Machine-learning estimates, not calculations

ML-predicted r2SCAN+rVV10 run on Ag2BaSnS4(010) [I222] grown on GeS2(001) [P21/c] finished: work of separation (WoS) = 0.18 J/m²